Surrogate-model predictions (not calculations)

We ran ML-r2SCAN meta-GGA on Mn2TiTe4 (space group Pnma) and found that its elastic constant (C13) is 27 GPa.
When tetragonal V$_{3}$CoCr$_{4}$ (space group P4/mmm, #123) is calculated with ML-r2SCAN meta-GGA, the elastic constant (C13) is 69 GPa.